compound	space group	method	optical absorption per unit volume of a small spherical particle in water between 400 and 700 nm [μm²/μm³]
AlCu₃Ca₂	Fmmm	ML-r2SCAN	35
MgPt₂Sc₂	Immm	ML-r2SCAN	20
IrPd2Zn8	Immm	ML-r2SCAN	19
CdNi₂SrSi₂	P3̄m1	ML-r2SCAN	24
HfTa2Sn3	P4/mmm	ML-r2SCAN	13
Ge₂Pd₄GaIn	C2	ML-r2SCAN	16
SiAl	P2₁3	ML-r2SCAN	8.2
Cr₄VY	F4̄3m	ML-r2SCAN	12
Au₉Ti	C2/m	ML-r2SCAN	14
Cu₃IrY₂	Cm	ML-r2SCAN	15
Mo₂YLaP₃	Cm	ML-r2SCAN	12
In₂Pd₄Ba	R3̄m	ML-r2SCAN	27